Machine-learning estimates for known or invented materials (not simulated directly):

CaPdTeSe<sub>6</sub> in P-31c by ML-r2SCAN meta-GGA → zero-point energy (ZPE) 25.9 meV per atom
HgTl2In in Cmmm by ML-r2SCAN meta-GGA → zero-point energy (ZPE) 12.1 meV per atom
Zn<sub>15</sub>CoW<sub>8</sub>O<sub>32</sub> in P1 by ML-r2SCAN+U → zero-point energy (ZPE) 62.1 meV per atom
K2Ca3Ge3O10 in C2/c by ML-r2SCAN meta-GGA → zero-point energy (ZPE) 63.2 meV per atom
Li<sub>2</sub>MgRuO<sub>4</sub> in P2<sub>1</sub>/c by ML-r2SCAN meta-GGA → zero-point energy (ZPE) 71.7 meV per atom
orthorhombic Cd2RuCl6 in Pnnm by ML-r2SCAN+rVV10 → zero-point energy (ZPE) 30.7 meV per atom
TiAl<sub>2</sub>Ge in Pmma by ML-r2SCAN meta-GGA → zero-point energy (ZPE) 41.4 meV per atom
Ca2SnGeO6 in P63/mmc by ML-r2SCAN+U → zero-point energy (ZPE) 65.7 meV per atom
Hf<sub>2</sub>ScSi<sub>3</sub>Ge<sub>2</sub>Se<sub>9</sub> in Cc by ML-r2SCAN+rVV10 → zero-point energy (ZPE) 31.9 meV per atom
NaMgF3 in Pm-3m by ML-r2SCAN meta-GGA → zero-point energy (ZPE) 50.0 meV per atom
Mg2HfPt in Immm by ML-r2SCAN meta-GGA → zero-point energy (ZPE) 30.7 meV per atom
Ta2Cu23Pd2O30 in P21/m by ML-r2SCAN+U → zero-point energy (ZPE) 62.2 meV per atom
Lu<sub>3</sub>GaS<sub>6</sub> in Cmc2<sub>1</sub> by ML-r2SCAN meta-GGA → zero-point energy (ZPE) 37.1 meV per atom
matlockite-type calcium hydride bromide by ML-r2SCAN+rVV10 → zero-point energy (ZPE) 76 meV per atom
Tl<sub>3</sub>Cu<sub>3</sub>Ge<sub>4</sub>Pb<sub>3</sub>S<sub>15</sub> in Pm by ML-r2SCAN meta-GGA → zero-point energy (ZPE) 32.6 meV per atom
BaAgYTe3 in P21/m by ML-r2SCAN+rVV10 → zero-point energy (ZPE) 18.1 meV per atom
WO(TeO<sub>4</sub>) in P2<sub>1</sub>2<sub>1</sub>2<sub>1</sub> by ML-r2SCAN+U → zero-point energy (ZPE) 69.8 meV per atom
MgBeTe<sub>2</sub> in Pna2<sub>1</sub> by ML-r2SCAN+rVV10 → zero-point energy (ZPE) 39.9 meV per atom
SeZrIrAl in F-43m by ML-r2SCAN meta-GGA → zero-point energy (ZPE) 33.6 meV per atom
rubidium carbonate (Rb<sub>2</sub>CO<sub>3</sub>) in P2<sub>1</sub>/c by ML-r2SCAN meta-GGA → zero-point energy (ZPE) 77 meV per atom
Ho<sub>2</sub>SiSe in R-3m by ML-r2SCAN meta-GGA → zero-point energy (ZPE) 29.3 meV per atom
Ca<sub>2</sub>B<sub>10</sub>Br<sub>3</sub>O<sub>14</sub>F<sub>3</sub> in Cmc2<sub>1</sub> by ML-r2SCAN meta-GGA → zero-point energy (ZPE) 112 meV per atom
CsNa<sub>2</sub>Be<sub>6</sub>(SrO<sub>3</sub>)<sub>5</sub> in C2 by ML-r2SCAN meta-GGA → zero-point energy (ZPE) 71.6 meV per atom
Mg<sub>4</sub>P<sub>2</sub>O in I4/mmm by ML-r2SCAN meta-GGA → zero-point energy (ZPE) 49.6 meV per atom